Surrogate-model predictions for real and hypothetical materials (not calculations).

Crystal  Space group  Theory  Bulk modulus B [GPa]
orthorhombic Tb3HfS6  Pnnm  ML-r²SCAN+rVV10  95
Y2MgHfO6  P21/c  ML-DFT (r2SCAN)  164